Surrogate-model predictions for possibly hypothetical materials (not simulated directly)

Formula; Method; Remark; Volumetric mass density [g/cm³]
melt-quenched amorphous In₂O₃-ZnO-Ga₂O₃ (molar ratio 48.4:41.3:10.3); ML-r2SCAN+rVV10; a learned potential made the glass; 6.43
a-Ca₅₁Zr₂₈La₁₅Ta₆ (at.%); ML-r2SCAN; a learned potential made the glass; 3.63
melt-quenched amorphous Sr₇Se₄₀S₅₃ (at.%); ML-r2SCAN+rVV10; a learned potential made the glass; 3.18
melt-quenched amorphous GeO₂–ZrO₂–TiO₂–Ta₂O₅ (79.6 mol% GeO₂, 9.2 mol% ZrO₂, 9.2 mol% TiO₂, 2 mol% Ta₂O₅); ML-r2SCAN+rVV10; a learned potential made the glass; 3.94
melt-quenched amorphous Zr₀.₆₂B₀.₃₈O₁.₁N₀.₄₇; ML-r2SCAN+rVV10; a learned potential made the glass; 4.60
a-Ta₄₉W₄₅Si₆ (at.%); ML-r2SCAN; a learned potential made the glass; 16.35
melt-quenched amorphous Sb₅₉Te₂₈S₁₃ (at.%); ML-r2SCAN+rVV10; a learned potential made the glass; 5.69
melt-quenched amorphous La₀.₄₆Zn₀.₄₃B₀.₁₁O₀.₃₄N₀.₆₃; ML-r2SCAN+rVV10; a learned potential made the glass; 5.88
melt-quenched amorphous MgO–Ta₂O₅ (83.7 mol% MgO, 16.3 mol% Ta₂O₅); ML-r2SCAN+rVV10; a learned potential made the glass; 5.32
amorphous Ga88W12 oxynitride with 6% N; ML-r2SCAN+rVV10; a learned potential made the glass; 5.45
amorphous Ga52Zr40Sc8 oxide; ML-r2SCAN+rVV10; a learned potential made the glass; 5.20
melt-quenched amorphous SiO₂–Al₂O₃–MgO–Li₂O (78.9 mol% SiO₂, 6.7 mol% Al₂O₃, 10 mol% MgO, 4.4 mol% Li₂O); ML-r2SCAN+rVV10; a learned potential made the glass; 2.37
melt-quenched amorphous HfO₂–TiO₂–ZrO₂–Al₂O₃ (38.9 mol% HfO₂, 37.8 mol% TiO₂, 15.1 mol% ZrO₂, 8.1 mol% Al₂O₃); ML-r2SCAN+rVV10; a learned potential made the glass; 6.25
amorphous Sn30La17Te43S10; ML-r2SCAN+rVV10; a learned potential made the glass; 5.72
melt-quenched amorphous SiO₂–Y₂O₃ (71 mol% SiO₂, 29 mol% Y₂O₃); ML-r2SCAN+rVV10; a learned potential made the glass; 3.76
melt-quenched amorphous Bi₂O₃–PbO–Ta₂O₅ (35 mol% Bi₂O₃, 57.1 mol% PbO, 7.9 mol% Ta₂O₅); ML-r2SCAN+rVV10; a learned potential made the glass; 8.28
melt-quenched amorphous Si₀.₈₄B₀.₁₆O₀.₆₃N₀.₈₆; ML-r2SCAN+rVV10; a learned potential made the glass; 2.66
melt-quenched amorphous In₂₉Sb₄₉Se₂₂ (at.%); ML-r2SCAN+rVV10; a learned potential made the glass; 6.08
melt-quenched amorphous Y₂O₃–SiO₂–B₂O₃ (28.4 mol% Y₂O₃, 50.7 mol% SiO₂, 20.9 mol% B₂O₃); ML-r2SCAN+rVV10; a learned potential made the glass; 3.56
melt-quenched amorphous Ge₅₃Te₁₉Se₂₈ (at.%); ML-r2SCAN+rVV10; a learned potential made the glass; 5.12
melt-quenched amorphous Ga₈Ge₄₁Sb₄₇S₄ (at.%); ML-r2SCAN+rVV10; a learned potential made the glass; 5.63
melt-quenched amorphous Ge₄P₁₇Te₇₉ (at.%); ML-r2SCAN+rVV10; a learned potential made the glass; 5.33
melt-quenched amorphous Ga₉Sb₉Se₈₂ (at.%); ML-r2SCAN+rVV10; a learned potential made the glass; 4.56
amorphous Hf51Ta30Y14Sb5 oxide; ML-r2SCAN+rVV10; a learned potential made the glass; 8.29